| crystal | symmetry | functional | remark | result |
|---|---|---|---|---|
| Al$_2$Zn$_2$InGaSe$_8$ | P-1, triclinic | ML-r²SCAN+rVV10 | - | energy of formation -0.83 eV per atom |
| (10-10) RhP surface | P6$_3$/mmc, hexagonal | ML-r²SCAN+rVV10 | - | work function 5.20 eV |
| amorphous Ti22In8Se70 | - | ML-r²SCAN+rVV10 | a learned potential made the glass | density 4.64 g/cm³ |
| Zn (0001) contact to 1L WSSe (S side down) | - | ML-r²SCAN+rVV10 | - | unrelaxed work of separation 0.45 J/m² |